Machine-learning estimates, not calculations

Crystal & Symmetry & Case & Functional & Remark & Result \\
\hline
aluminium arsenide (AlAs) & - & migration of the zirconium interstitial, 1+ charge state & ML-estimated DFT (r2SCAN) & - & migration barrier 2.2 eV \\
diamond cubic Si & Fd-3m & O on Si's site next to interstitial Ni & estimated hybrid DFT (HSE06) & shallow levels aren't counted & transition level ε(+1/+2) measured from the VBM 0.08 eV \\
monoclinic zirconium(IV) oxide & P21/c, No. 14 & complex formed by zirconium-site barium and zirconium-site calcium & ML-predicted hybrid DFT (HSE06) & shallow levels aren't counted & transition level ε(-4/-2) measured down from the CBM 2.94 eV \\
gallium mononitride (GaN) & - & complex formed by gallium-site carbon and a native gallium interstitial & surrogate hybrid DFT (HSE06) & - & Eb (positive = bound) for C_Ga• + Ga_i• + e⁻ → (C_Ga–Ga_i)• 3.98 eV \\
bixbyite scandium sesquioxide & - & migration of the tungsten interstitial, neutral charge state & ML-DFT (r2SCAN) & - & migration barrier 2.11 eV \\
hafnium(IV) oxide (HfO2) & Pca21, No. 29 & complex formed by hafnium-site carbon and hafnium-site tin & ML-predicted hybrid DFT (HSE06) & - & Eb (positive = bound) for C_Hf× + Sn_Hf× → (C_Hf–Sn_Hf)× 0.54 eV \\
A-type lanthanum sesquioxide & - & complex formed by lanthanum-site magnesium and interstitial chlorine & ML-estimated hybrid DFT (HSE06) & - & Eb (positive = bound) for EF at the CBM 0.47 eV \\
indium gallium zinc oxide (InGaZnO4) & P2/m, No. 10 & complex formed by zinc-site boron and indium-site phosphorus, an ordered alloy & ML-hybrid DFT (HSE06) & - & Eb (positive = bound) for B_Zn• + P_In× → (B_Zn–P_In)• 0.42 eV \\
4H-carborundum & - & complex formed by carbon-site magnesium and carbon-site oxygen & ML-estimated hybrid DFT (HSE06) & shallow levels aren't counted & transition level ε(+1/+2) measured from the VBM 0.79 eV \\
alpha-quartz silicon(IV) oxide & - & complex formed by oxygen-site bromine and silicon-site phosphorus & ML-estimated hybrid DFT (HSE06) & - & Eb (positive = bound) for Br_O• + P_Si• → (Br_O–P_Si)•• -1.15 eV \\
cubic diamond (carbon) & - & complex formed by substitutional beryllium and interstitial chlorine & estimated hybrid DFT (HSE06) & shallow levels aren't counted & transition level ε(-1/0) measured from the VBM 2.09 eV \\
sinoite (disilicon dinitride oxide) & - & complex formed by interstitial copper and interstitial nickel & ML-estimated hybrid DFT (HSE06) & - & Eb (positive = bound) for neutral pair from neutral constituents 0.86 eV \\
CuAu-I ordered InGaAs2 & P-4m2 & Mn on In's site next to interstitial vanadium (V, which isn't a vacancy), an ordered alloy & surrogate hybrid DFT (HSE06) & - & Eb (positive = bound) for Mn_In× + vanadium_i•• → (Mn_In–vanadium_i)•• 0.99 eV \\
2H-moly disulfide & P63/mmc, No. 194 & complex formed by sulfur-site gallium and interstitial hydrogen & surrogate hybrid DFT (HSE06) & - & Eb (positive = bound) for Ga_S′ + H_i• → (Ga_S–H_i)× 1.3 eV \\
In2O3 & Ia-3 & Na migration by the vacancy mechanism, bixbyite, on In's site, paired with a vacancy of In, charge -5 & ML-DFT (r2SCAN) & - & migration barrier 1.95 eV \\
quartz-type germanium(IV) oxide & - & complex formed by germanium-site lutetium and oxygen-site phosphorus & ML-estimated hybrid DFT (HSE06) & shallow levels aren't counted & transition level ε(+2/+4) measured from the VBM 1.35 eV \\
h-BN & P63/mmc & Ba on B's site next to I on N's site & ML-estimated hybrid DFT (HSE06) & shallow levels aren't counted & transition level ε(-1/+1) measured from the VBM 4.62 eV \\
antiferrodistortive strontium titanium trioxide & - & complex formed by strontium-site carbon and strontium-site sodium & estimated hybrid DFT (HSE06) & - & Eb (positive = bound) for C_Sr′′ + Na_Sr′ → (C_Sr–Na_Sr)′′′ -0.11 eV \\
wurtzite ZnO & P63mc & Cl on O's site next to interstitial C & ML-hybrid DFT (HSE06) & - & Eb (positive = bound) for neutral pair from neutral constituents -0.19 eV \\
2H-tungsten(IV) selenide & P63/mmc, No. 194 & complex formed by tungsten-site potassium and a selenium vacancy & ML-predicted hybrid DFT (HSE06) & - & Eb (positive = bound) for neutral pair from neutral constituents 1.86 eV \\
θ-aluminum(III) oxide & C2/m, No. 12 & complex formed by aluminum-site molybdenum and interstitial carbon & estimated hybrid DFT (HSE06) & - & Eb (positive = bound) for EF at the CBM 0.67 eV \\
magnesium monoxide (MgO) & - & complex formed by interstitial lithium and interstitial nitrogen & ML-predicted hybrid DFT (HSE06) & shallow levels aren't counted & transition level ε(+3/+4) measured from the VBM 0.05 eV \\
fluorite ceric oxide & - & complex formed by cerium-site sodium and interstitial hydrogen & ML-hybrid DFT (HSE06) & - & Eb (positive = bound) for Na_Ce′ + H_i• → (Na_Ce–H_i)× 0.82 eV \\
wurtzite AlN & P63mc & As on N's site next to Ga on Al's site & ML-hybrid DFT (HSE06) & - & Eb (positive = bound) for EF at midgap 0.14 eV \\
rutile tin(IV) oxide & - & migration of the vanadium interstitial, 2+ charge state & ML-estimated hybrid DFT (HSE06) & - & migration barrier 0.97 eV \\
Cu2O & Pn-3m & Y on Cu's site next to Zr on Cu's site & ML-estimated hybrid DFT (HSE06) & - & Eb (positive = bound) for EF at midgap -0.16 eV \\
hafnon (hafnium(IV) silicate) & - & complex formed by silicon-site copper and an oxygen vacancy & ML-hybrid DFT (HSE06) & - & Eb (positive = bound) for EF at midgap 3.77 eV \\
wurtzite BeO & P63mc & F on O's site next to Te on O's site & ML-hybrid DFT (HSE06) & - & Eb (positive = bound) for F_O′ + Te_O× → (F_O–Te_O)′ 1.53 eV \\
rhombohedral lanthanum aluminium oxide & - & migration of the bismuth interstitial, 5+ charge state & ML-DFT (r2SCAN) & - & migration barrier 3.06 eV \\
2H-tungsten(IV) sulfide & - & complex formed by sulfur-site carbon and sulfur-site silicon & ML-predicted hybrid DFT (HSE06) & shallow levels aren't counted & transition level ε(-2/-1) measured from the VBM 1.27 eV \\
indium monophosphide (InP) & - & complex formed by interstitial chromium and interstitial chromium & ML-hybrid DFT (HSE06) & shallow levels aren't counted & transition level ε(+1/+2) measured from the VBM 0.73 eV \\
gallium monoarsenide (GaAs) & - & complex formed by gallium-site beryllium and arsenic-site chlorine & ML-predicted hybrid DFT (HSE06) & - & Eb (positive = bound) for Be_Ga′ + Cl_As•• → (Be_Ga–Cl_As)• 0.89 eV \\